Machine-learning estimates, not calculations

Task: estimate the estimated r2SCAN+rVV10 result for Fm-3m Pb(111) on Pn-3m SiC2N4(111) (remark: this method failed a lab check: work of separation).
Answer: work of separation 0.66 J/m²

Task: estimate the estimated r2SCAN+rVV10 result for hexagonal Ti3Se4(10-10) on a monoclinic niobium diantimonide (10-1) substrate.
Answer: work of separation 1.36 J/m²